Machine-learning estimates, not calculations

P63/mmc Ru(10-10) on R-3c CaCO3(10-14) by ML-predicted r²SCAN+rVV10 (remark: this method failed a lab check: work of separation) → work of separation per unit area 0.95 J m-2
I4/mmm TiGa3(001) on F-43m TbNiSb(110) by ML-predicted r²SCAN+rVV10 (remark: this method failed a lab check: work of separation) → work of separation per unit area 2.28 J m-2
niobium triselenide (10-1) deposited on calcium fluoride (111) by ML-predicted r²SCAN+rVV10 (remark: this method failed a lab check: work of separation) → work of separation per unit area 0.24 J m-2
vanadium pentoxide (001) deposited on terbium vanadate (100) by ML-predicted r²SCAN+rVV10 → work of separation per unit area 0.53 J m-2
silver zinc tin sulfide (001) deposited on Bi2MoO6 (110) by ML-predicted r²SCAN+rVV10 → work of separation per unit area 0.54 J m-2
P4/nmm WO3(001) on Cmc21 Bi2GeO5(110) by ML-predicted r²SCAN+rVV10 → work of separation per unit area 0.3 J m-2
P63/mmc Dy(10-10) on R-3m Sr3P2O8(01-12) by ML-predicted r²SCAN+rVV10 (remark: this method failed a lab check: work of separation) → work of separation per unit area 1.49 J m-2
rubidium hexachloroplatinate (110) deposited on germanium (110) by ML-predicted r²SCAN+rVV10 → work of separation per unit area 0.6 J m-2
YMg (100) deposited on HoTl (110) by ML-predicted r²SCAN+rVV10 → work of separation per unit area 2.09 J m-2
barium germanate (001) deposited on calcium dialuminate (100) by ML-predicted r²SCAN+rVV10 → work of separation per unit area 1 J m-2
TmTl (110) deposited on zirconium digermanide (010) by ML-predicted r²SCAN+rVV10 → work of separation per unit area 2.43 J m-2
Pnnm CaCl2(010) on F-43m CdSe(110) by ML-predicted r²SCAN+rVV10 → work of separation per unit area 0.76 J m-2